Rough figures, taken from calculations and perturbed at random.

The bulk-to-interface segregation energy ΔE_seg (Si₀.₅Ge₀.₅ bulk reference) that approximate r2SCAN assigns to Cu in an interfacial interstitial site of the Si₀.₅Ge₀.₅/Ge(001) heterostructure (1.55 × 10¹⁴ atoms per square centimeter) (remark: another sort of site lies lower; the alloy is an ordered stand-in) is 0.06 eV.
The value we adopt for the approximate r2SCAN+rVV10 with HSE06 band edges n-type Schottky barrier height of Fm-3m ScS(100) on I4/mmm SrO2(001) (remark: this method failed a lab check: a barrier's change between two metals on one substrate) is about 1.2 eV.
Within the approximate r2SCAN approximation, the most negative segregation energy for platinum containing dissolved titanium at 500 kelvin takes the value -0.17 eV.
We report the approximate r2SCAN with HSE06 band edges p-type Schottky barrier height for Si(111) covered by Hf₅Si₃, with Ba segregation (remark: this method failed its lab check) as about 0.63 eV.
At the approximate r2SCAN+rVV10 with HSE06 band edges level, the conduction band offset (top layer relative to the bottom layer) for 1L-GaSe/1L-GeH is about -0.3 eV.
Checked the approximate HSE06 (Ansatz, unrelaxed) impurity segregation energy from the bulk for wide sample 4 of the a-Ti₀.₅₀(Si,Ge)0.50/Si₀.₅Ge₀.₅ interface with the Ge atom at film site 6 replaced by Sb (coordination shell of 5 Ti, 1 Ge and 1 Si) and got -1.11 eV.
For the AlGaSb (Al fraction 0.5625)–InGaSb (In fraction 0.1875) heterointerface on a (001) GaSb substrate, the approximate HSE06 with spin–orbit coupling valence band offset (first layer relative to the second layer) is -0.26 eV.
For the Ti–Y complex (Ti_Zr–Y_Zr) in monoclinic ZrO₂, we find the approximate HSE06 complex binding energy (neutral defects, > 0 is attractive) to be about 0.31 eV.
For migration of the Ge interstitial in lanthanum oxide (La₂O₃) (P3̄m1, trigonal, hexagonal, +4 charge state) (remark: The lowest form's or the saddle's largest moves, in the smaller cell and then in HSE06, add up to over 0.8 Å, so HSE06's value is less sure), approximate HSE06 gives the migration energy in the (0 0 1) plane as about 1.08 eV.
For Vac_Cu-mediated Ta_Cu diffusion in Cu (Fm3̄m, cubic, fcc), the dopant–vacancy binding energy (positive for a bound pair) at the approximate r2SCAN level of theory is about -0.03 eV.
Evaluating the complex binding energy (Sc_Hf (q = 0) + Sr_Hf (q = +1) → (Sc_Hf-Sr_Hf) (q = +1), > 0 is attractive) for Sc on Hf's site next to Sr on Hf's site in HfZrO4 (Pc, an ordered alloy) (remark: the host may rearrange around Sc_Hf–Sr_Hf(+1); the host may rearrange around Sr_Hf(+1)) with approximate r2SCAN gives 0.6 eV.
System: the Ge–O complex (Ge_Al–Oᵢ) in α-Al₂O₃ (R3̄c, rhombohedral); functional: approximate HSE06; metastable transition level ε(-3/-2) measured from the VBM: 5.89 eV.
Within the approximate r2SCAN approximation, the minimum computed energy of the pair at 4.71 Å relative to the pair at its shortest separation (total charge -2) for Al on Ge's site next to B on Ge's site in diamond-cubic Ge (Fd-3m) takes the value about 0.11 eV.
With approximate r2SCAN+rVV10 with HSE06 band edges, the valence band offset (film relative to the substrate) for Fm-3m NaH(100) on Fm-3m Rb2Se(111) is -0.78 eV.
With exchange and correlation described by approximate HSE06, the bulk-to-interface segregation energy ΔE_seg (Si₀.₅Ge₀.₅ bulk reference) for C replacing Ge or Si at the interface between Si₀.₅Ge₀.₅ and the Si(110) substrate (1.19 × 10¹⁴ atoms per square centimeter) (remark: the alloy is an ordered stand-in) is about -0.1 eV.
